Estimates for ideal, clean interfaces

C49 ZrSi2(001) on an orthorhombic HfSi2(010) substrate was studied in ML-estimated r²SCAN+rVV10, where its work of separation equals 2.97 J/m².
hexagonal Cr2AlC(0001) on an orthorhombic FeAl6(111) substrate was studied in ML-estimated r²SCAN+rVV10, where its work of separation equals 4.34 J/m².
Within ML-estimated r²SCAN+rVV10, C2/m Hf2Te(001) on I4/mmm Y2BiO2(001) is found to have a work of separation of 1.51 J/m².
Fm-3m NbN(100) on P42/mnm MgF2(100) was studied in ML-estimated r²SCAN+rVV10 (remark: this method failed a lab check: work of separation), where its work of separation equals 1 J/m².
Within ML-estimated r²SCAN+rVV10, cubic CeO2(111) on a cubic Tl2PtCl6(111) substrate is found to have a work of separation of 0.52 J/m².
zinc-blende AlSb(110) on a cubic SrS(100) substrate was studied in ML-estimated r²SCAN+rVV10, where its work of separation equals 0.51 J/m².
orthorhombic LaRh(010) on an orthorhombic Sr2SnS4(010) substrate was studied in ML-estimated r²SCAN+rVV10 (remark: this method failed a lab check: work of separation), where its work of separation equals 1.09 J/m².
Within ML-estimated r²SCAN+rVV10, cubic Nb3Sn(111) on a rhombohedral BiI3(0001) substrate (remark: this method failed a lab check: work of separation) is found to have a work of separation of 1.3 J/m².
La(111) on top of GaPO4(01−12) (berlinite structure) was studied in ML-estimated r²SCAN+rVV10 (remark: this method failed a lab check: a work of adhesion's change between two substrates), where its work of separation equals 2.46 J/m².
fcc Al(100) on a triclinic Ca2V2O7(001) substrate was studied in ML-estimated r²SCAN+rVV10 (remark: this method failed a lab check: work of separation), where its work of separation equals 0.86 J/m².
Within ML-estimated r²SCAN+rVV10, orthorhombic ZrTe5(010) on a trigonal Pr2O2Se(0001) substrate (remark: this method failed a lab check: work of separation) is found to have a work of separation of 0.43 J/m².
hexagonal Zn(10-10) on an orthorhombic BaCO3(001) substrate was studied in ML-estimated r²SCAN+rVV10 (remark: this method failed a lab check: work of separation), where its work of separation equals 0.34 J/m².
cubic ScSe(100) on a cubic ZnS(100) substrate was studied in ML-estimated r²SCAN+rVV10 (remark: this method failed a lab check: work of separation), where its work of separation equals 1.05 J/m².
I4/mmm Gd2BiO2(001) on R-3m CaUO4(01-12) was studied in ML-estimated r²SCAN+rVV10 (remark: this method failed a lab check: work of separation), where its work of separation equals 2.73 J/m².
Within ML-estimated r²SCAN+rVV10, Mg(0001) on top of OsO2(101) (rutile structure) (remark: this method has passed no lab check, and failed one on pairs that react) is found to have a work of separation of 2.83 J/m².
Within ML-estimated r²SCAN+rVV10, cubic Ta3Al2C(100) on a TiSi2(001) (Cmcm) substrate is found to have a work of separation of 3.6 J/m².
cubic Sc3InN(100) on a tetragonal CuAlS2(110) substrate was studied in ML-estimated r²SCAN+rVV10 (remark: this method failed a lab check: work of separation), where its work of separation equals 1.7 J/m².
Within ML-estimated r²SCAN+rVV10, Fm-3m Cu(100) on P63mc CdS(10-10) (remark: this method failed a lab check: work of separation) is found to have a work of separation of 1.41 J/m².
P6/mmm TaB2(0001) on I4/mcm W2B(101) was studied in ML-estimated r²SCAN+rVV10, where its work of separation equals 5.99 J/m².
L12 ScRh3(111) on a hexagonal MoTe2(0001) substrate was studied in ML-estimated r²SCAN+rVV10 (remark: this method failed a lab check: work of separation), where its work of separation equals 1.59 J/m².
Within ML-estimated r²SCAN+rVV10, β′-TaRu(101) on a fcc Cu(100) substrate is found to have a work of separation of 4.02 J/m².
Within ML-estimated r²SCAN+rVV10, R-3m Ba3As2O8(0001) on Fm-3m NaBr(100) is found to have a work of separation of 0.31 J/m².
Within ML-estimated r²SCAN+rVV10, orthorhombic PtSi(011) on a bcc Mo(100) substrate is found to have a work of separation of 4.37 J/m².
tetragonal SrGa4(112) on an orthorhombic NiSi(111) substrate was studied in ML-estimated r²SCAN+rVV10, where its work of separation equals 2.23 J/m².